# Learned estimates of DFT results for real and hypothetical materials (not simulated directly)

We ran ML-r2SCAN on Ni4CuInC2 (space group P-6m2) and found that its resistivity times mean free path along worst axis is 27.8 ×10⁻¹⁶ Ω m².

When orthorhombic Al2CoRh (space group #26) is calculated with ML-r2SCAN, the resistivity times mean free path along worst axis is 30.0 ×10⁻¹⁶ Ω m².

When tetragonal AlPdAg2Ba (space group #119) is calculated with ML-r2SCAN, the resistivity times mean free path along worst axis is 24.6 ×10⁻¹⁶ Ω m².

We ran ML-r2SCAN on trigonal ordered Si0.75Ge0.25Pd2 (space group #157) and found that its resistivity times mean free path along worst axis is 24.5 ×10⁻¹⁶ Ω m².

When orthorhombic Fe8Pr3B4C18 (space group #71) is calculated with ML-r2SCAN, the resistivity times mean free path along worst axis is 150 ×10⁻¹⁶ Ω m².

When rhombohedral Rh5Ru3 (space group #166) is calculated with ML-r2SCAN, the resistivity times mean free path along worst axis is 6.3 ×10⁻¹⁶ Ω m².

When orthorhombic PdGeTe (space group #29) is calculated with ML-r2SCAN, the resistivity times mean free path along worst axis is 138 ×10⁻¹⁶ Ω m².

We ran ML-r2SCAN on Sc3MnTi2 (space group Cmmm) and found that its resistivity times mean free path along worst axis is 35.1 ×10⁻¹⁶ Ω m².

We ran ML-r2SCAN on monoclinic ordered Ba0.5Ca0.5ZnAl (space group #3) and found that its resistivity times mean free path along worst axis is 38.8 ×10⁻¹⁶ Ω m².

We ran ML-r2SCAN on orthorhombic Al3IrCa3Te2 (space group #36) and found that its resistivity times mean free path along worst axis is 83 ×10⁻¹⁶ Ω m².

We ran ML-r2SCAN on trigonal Sn2ZrSc3C2 (space group #156) and found that its resistivity times mean free path along worst axis is 164 ×10⁻¹⁶ Ω m².

When tetragonal RhNi2Ti (space group #88) is calculated with ML-r2SCAN, the resistivity times mean free path along worst axis is 16.5 ×10⁻¹⁶ Ω m².